The numbers that follow are not calculations or measurements: all are machine-learned estimates of what the specified method would give. Some random noise has been added.

The ML-predicted HSE06 functional places the pairwise binding energy for the Te_O substitutional defect and one Cr atom in an interstitial position in adjacent positions in the CeO2 lattice (remark: all defects neutral) at about 0.22 eV.
Within the ML-predicted HSE06 approximation, the pair dissociation energy (energy needed to split the neutral pair into isolated neutral defects) for the first-neighbour pair formed by the Li_Cu substitutional defect and Bi at a site normally held by O in Cu2O takes the value -0.2 eV.
Property: binding energy (neutral pair relative to its separate neutral parts, positive if bound); system: the 1NN complex of an extra Sc atom between lattice sites with a single N interstitial in SiGe, ordered as zinc blende (the real alloy is random); ML-predicted HSE06 value: 2.7 eV.
At the ML-predicted HSE06 level, the interstitial detachment energy (cost of moving the added interstitial far from the cluster, all species neutral) for Ge (Fd-3m) containing a single Ta interstitial attached to a single Ga2V defect is 3.1 eV.
The ML-predicted r2SCAN functional places the segregation energy per dopant atom for a substitutional As atom at the plane of contact between TiAl3 (D022) and Si(001) (remark: an idealized interface) at about -0.5 eV.
The table lists the ML-predicted r2SCAN+rVV10 work of separation after relaxation for Ca(001) on rhenium diboride-type ReB2(11-20) with 2.7e14 atoms/cm² of F between them (remark: this method has passed no lab check, and failed one on pairs that react) as 2.8 J/m2.
The ML-predicted r2SCAN value of the interfacial dopant segregation energy for Hf at an interstitial site at the interface of Ge(001) with an overlayer of AuZn (relaxed from COD 1510322) (remark: an idealized interface) is about -2.7 eV.
Evaluating the segregation energy per dopant atom for the Sc interstitial at the interface between K and Si(111) (remark: an idealized interface) with ML-predicted r2SCAN gives -2.0 eV.
Question: For the interface between Rh(111) and β-YF3-type YF3(010) containing an amount of P equivalent to 2/3 ML (remark: not checked against measurements), what is the work of separation (relaxed, with the impurity staying on whichever surface gives the lower energy) in ML-predicted r2SCAN? Answer: about 0.0 J/m².
